Estimated by a model fitted to DFT

2H-MoS2, O on S's site next to Se on S's site; surrogate HSE06; binding energy evaluated at mid-gap 0.01 eV
2H-WSe2 in P63/mmc, Ni at a site normally held by W next to a single Mn interstitial; surrogate HSE06; binding energy (positive if they attract) (between neutral defects) 2.25 eV